Estimated by a model fitted to DFT

Crystal  Theory  Remark  Result
cubic magnesium germanide (110) covered by orthorhombic titanium monosilicide (110)  ML-predicted r²SCAN+rVV10  this method failed a lab check: work of separation  work per unit area to separate the interface into two free surfaces 1.6 J m-2
Pnma YCrO3(001) on P-43m Cu3NbS4(110)  ML-predicted r²SCAN+rVV10  -  work per unit area to separate the interface into two free surfaces 1.3 J m-2
tetragonal cadmium tin arsenide (100) covered by NaCl-type ThGe(100)  ML-predicted r²SCAN+rVV10  this method failed a lab check: work of separation  work per unit area to separate the interface into two free surfaces 1.3 J m-2
trigonal BaMg2Sb2(10-11) covered by rhombohedral barium hexafluorosilicate (11-20)  ML-predicted r²SCAN+rVV10  -  work per unit area to separate the interface into two free surfaces 0.3 J m-2
hexagonal BaAgP(10-10) covered by silicon carbide (110) [F-43m]  ML-predicted r²SCAN+rVV10  -  work per unit area to separate the interface into two free surfaces 1.3 J m-2
fcc aluminum(111) covered by tetragonal pentavanadium trisilicide (110)  ML-predicted r²SCAN+rVV10  -  work per unit area to separate the interface into two free surfaces 3.3 J m-2
rutile iridium oxide (100) covered by rock-salt lanthanum bismuthide (100)  ML-predicted r²SCAN+rVV10  -  work per unit area to separate the interface into two free surfaces 2.6 J m-2
Fd-3m Ag2MoO4(111) on P63/mmc MoS2(0001)  ML-predicted r²SCAN+rVV10  -  work per unit area to separate the interface into two free surfaces 0.5 J m-2
Pm-3m BaNbO3(110) on P213 PtAl(110)  ML-predicted r²SCAN+rVV10  -  work per unit area to separate the interface into two free surfaces 1.6 J m-2
cubic sodium chloride (100) covered by tetragonal iron platinum (101)  ML-predicted r²SCAN+rVV10  this method failed a lab check: work of separation  work per unit area to separate the interface into two free surfaces 0.4 J m-2
gold(001)/potassium magnesium fluoride (110) (cubic perovskite type)  ML-predicted r²SCAN+rVV10  this method failed a lab check: a work of adhesion's change between two substrates  reversible work per unit area to separate the interface into two free surfaces 0.4 J m-2
tetragonal Zr3Te(100) covered by α2-Ti3Al(10-10)  ML-predicted r²SCAN+rVV10  -  work per unit area to separate the interface into two free surfaces 3.1 J m-2
tetragonal V8N(100) covered by cubic hafnium carbide (100)  ML-predicted r²SCAN+rVV10  -  work per unit area to separate the interface into two free surfaces 4 J m-2
Al(001) on WSi2(101) (molybdenum disilicide structure)  ML-predicted r²SCAN+rVV10  this method has passed no lab check, and failed one on pairs that react  reversible work per unit area to separate the interface into two free surfaces 2.7 J m-2
rhombohedral KSmS2(0001) covered by cubic TmAu(100)  ML-predicted r²SCAN+rVV10  this method failed a lab check: work of separation  work per unit area to separate the interface into two free surfaces 0.4 J m-2
Im-3m Nb(100) on P63/mmc PtSn(10-11)  ML-predicted r²SCAN+rVV10  -  work per unit area to separate the interface into two free surfaces 4 J m-2
Re(0001) on ScN(001) (rock salt structure)  ML-predicted r²SCAN+rVV10  this method failed its lab check  reversible work per unit area to separate the interface into two free surfaces 2.1 J m-2
hexagonal cadmium selenide (11-20) covered by scheelite-type SrZnF4(112)  ML-predicted r²SCAN+rVV10  -  work per unit area to separate the interface into two free surfaces 0.7 J m-2
monoclinic lanthanum vanadate (001) covered by monoclinic lutetium niobate (010)  ML-predicted r²SCAN+rVV10  -  work per unit area to separate the interface into two free surfaces 1 J m-2
orthorhombic barium iodide (100) covered by tetragonal copper zinc germanium sulfide (001)  ML-predicted r²SCAN+rVV10  -  work per unit area to separate the interface into two free surfaces 0.3 J m-2
tetragonal bismuth oxyselenide (101) covered by tetragonal tantalum tetratelluride (110)  ML-predicted r²SCAN+rVV10  this method failed a lab check: work of separation  work per unit area to separate the interface into two free surfaces 0.2 J m-2
tungsten(110)/zirconium silicate (101) (zircon type)  ML-predicted r²SCAN+rVV10  this method failed a lab check: a work of adhesion's change between two substrates  reversible work per unit area to separate the interface into two free surfaces 1.7 J m-2
cubic sodium selenide (110) covered by cubic TiPtGe(110)  ML-predicted r²SCAN+rVV10  -  work per unit area to separate the interface into two free surfaces 1.2 J m-2
B2 ErMg(110) covered by hexagonal tungsten carbide (11-20)  ML-predicted r²SCAN+rVV10  -  work per unit area to separate the interface into two free surfaces 3.5 J m-2